Estimated by a model fitted to DFT

SiC, vacancy-assisted As on C sites (with V_C), q = +2, 3C
functional: surrogate HSE06
diffusion barrier: 6.28 eV

ZnS [F-43m], Pd_i with charge +1, zinc-blende
functional: surrogate r2SCAN
rate-limiting migration barrier: 0.37 eV

HfO2, P_O–V_O pair, q = +3, polar orthorhombic
functional: estimated r2SCAN
rate-limiting migration barrier: 1.53 eV

zinc-blende BAs, diffusing Ge interstitials in the +1 charge state
functional: ML-predicted HSE06
migration barrier: 1.79 eV

Ga2O3 [C2/m], W migration by the vacancy mechanism, β-phase, on Ga's site, paired with a vacancy of Ga, charge 0
functional: surrogate r2SCAN
migration barrier: 3.08 eV

tetragonal ZrO2, diffusing Au interstitials carrying total charge +1
functional: surrogate HSE06
migration energy: 1.08 eV

bixbyite scandium(III) oxide, interstitial vanadium diffusion, charge state +2
functional: ML-predicted r²SCAN
migration barrier: 2.33 eV

Cu2O, Ag_i(+1), cuprite
functional: ML-estimated HSE06
migration barrier: 0.3 eV

ZrN [Fm-3m], vacancy-mediated Bi diffusion, rock-salt, on N's site, paired with a vacancy of N
functional: ML-r2SCAN
hopping barrier for long-range diffusion: 4.21 eV

LiTaO3 [R3c], +1 state of interstitial Al atoms, rhombohedral
functional: surrogate HSE06
migration enthalpy: 1.31 eV

La2O3, Re in interstitial configuration with charge +2, hexagonal
functional: estimated r2SCAN
energy barrier for diffusion (excluding formation): 1.68 eV

rutile GeO2, N_i^+3
functional: estimated HSE06
diffusion barrier: 1.24 eV

zinc-blende CdTe, Te-site Si with an adjacent Te vacancy with charge +2
functional: ML-estimated HSE06
rate-limiting migration barrier: 1.19 eV

Si [Fd-3m], interstitial C diffusion, diamond-cubic, charge -2
functional: surrogate r2SCAN
migration enthalpy: 0.68 eV

InGaAs2, interstitial H atom carrying total charge -1, ordered zinc-blende
functional: ML-estimated r2SCAN
long-range migration barrier: 0.74 eV

wurtzite ZnO, Nb_int in charge state +4
functional: surrogate HSE06
hopping barrier for long-range diffusion: 1.36 eV

Ag, Zr on Ag moving with a neighbouring V_Ag, fcc
functional: ML-r2SCAN
migration barrier: 0.73 eV

litharge-type SnO, interstitially diffusing Sc in charge state +3
functional: surrogate HSE06
migration barrier: 0.94 eV

GaSb [F-43m], La in interstitial configuration, q = +3, zinc-blende
functional: ML-predicted r2SCAN
migration barrier: 1.49 eV

HfSiO4, Se substituting O and migrating via a O vacancy [+2], zircon-type
functional: ML-r2SCAN
migration barrier: 2.96 eV

Ge [Fd-3m], Se migration by the vacancy mechanism, diamond-cubic, on Ge's site, paired with a vacancy of Ge, charge +2
functional: ML-predicted r2SCAN
migration barrier: 1.44 eV

HfZrO4, Ta(i) in charge state 0, ordered ferroelectric
functional: estimated r2SCAN
migration enthalpy: 1.9 eV

hcp Ru, substitutional Cu on the Ru sublattice diffusing with a Ru vacancy
functional: ML-estimated r2SCAN
long-range migration barrier: 2.08 eV

SiGe [F-43m], Fe_i carrying total charge +2, ordered zinc-blende
functional: surrogate HSE06
migration enthalpy: 0.76 eV